Estimated by a model fitted to DFT

* cubic HfIr₃(111)/trigonal HfSe₂(0001) stack: surrogate r2SCAN+rVV10 (remark: this method failed a lab check: work of separation) interfacial work of separation 1.38 J/m^2